Estimated by a model fitted to DFT

Formula	Method	Remark	Work of separation [J/m²]
Ru(101̄1) [P6₃/mmc]/NaTmS₂(101̄4) [R3̄m] interface	ML-r2SCAN+rVV10	this method failed a lab check: work of separation	2.03